Surrogate-model predictions

ML-r2SCAN+rVV10 run on WC(10-10) on MoP(10-10) finished: work of separation = 2.6 J/m²
ML-r2SCAN+rVV10 run on Fm-3m NdTe(100) on P4/mmm TiAlN2(001) [rock salt (100)] finished: work of separation = 1.1 J/m²